Estimates, from a fitted model

For each compound: ML-estimated volume per atom V₀ [Å³]; ML-estimated ΔH_f [eV/atom]; ML-estimated bulk modulus [GPa]; ML-estimated thermal conductivity k [W/(m K)]; ML-estimated melting point [K]
Eu3Co5O12 = 11.31, -2.16, 168, 5.7, 1834
Li4RhI4 = 27.0, -1.12, 18.4, 0.72, 775
FeNd2Se4 = 24.2, -1.63, 67, 1.2, 1671
Na2SiIn2Se6 = 27.9, -0.86, 23.0, 0.9, 967
N2Se2TeCl = 22.7, 0.23, 18.9, 1.3, 495
Sr2YbOsO6 = 13.49, -2.73, 140, 2.8, 2137
DyCdClO3 = 16.36, -2.28, 81, 2.0, 1484
Ba9Si9Mo4 = 28.0, -0.45, 40.7, 1.5, 1412
NdFeW2O8 = 12.82, -2.48, 119, 2.2, 1527
Ba12N20Si7Zn4 = 16.53, -1.06, 88, 1.9, 1604
K2OsBr3N3O5 = 20.7, -0.71, 13.9, 1.0, 512
RbAsSe6 = 29.5, -0.36, 13.7, 0.61, 650
Ba5Al4Zn2F26 = 13.29, -3.85, 58, 1.6, 1086
Ba4CrB3O10 = 14.24, -2.99, 82, 1.9, 1742
Sr2FeS2Cl2 = 23.9, -2.09, 47.9, 1.5, 1334
MoRu2.55Os0.45 = 14.10, -0.07, 307, 32, 2290